Rough figures, taken from calculations and perturbed at random

monoclinic HfO2 [P21/c], N on O's site next to Sc on Hf's site
functional: approximate HSE06
remark: N_O–Sc_Hf(+3) has rearranged away from the named sites
Eb for N_O (q = +4) + Sc_Hf (q = -1) → (N_O-Sc_Hf) (q = +3) (positive = bound): 1.59 eV